Estimates, from a fitted model

Columns: ML-estimated highest optical mode frequency [cm^-1]; ML-estimated coefficient of linear thermal expansion [ppm/K]; ML-estimated coefficient of thermal conductivity [W/(m K)]; ML-estimated shear modulus μ [GPa]
Cu0.8Ca3.2Nb2O9: 838, 10.0, 2.1, 65
K2PdBr6 (Fm-3m, #225): 258, 41.4, 0.77, 6.8
Ti4ZnCu3O12: 743, 9.4, 3.1, 91
Sr2MnGe2Te6O: 461, 14.8, 0.69, 14.7
Fe0.01Mn0.99O: 308, 12.2, 7.5, 57
K7CdSbP2: 281, 31.3, 0.9, 8.3
ordered Mg0.5Zn0.5F2: 556, 10.3, 5.9, 41.9
YAlSe3: 391, 11.7, 1.3, 19.6
VBiTe4: 230, 15.6, 2.5, 13.9
Sr2BScO5: 1270, 8.8, 2.5, 53
LaScSe3: 261, 13.3, 1.3, 32.1
Cr5Se8: 276, 11.0, 3.2, 36.9
CdIr0.75Pt0.25O3: 665, 7.4, 3.5, 54
SiNb4S8: 492, 11.1, 2.3, 53
CsS5Au: 473, 26.5, 0.9, 8.0
Sr2.91Ba0.09Al2Si3O12: 1003, 7.5, 4.2, 93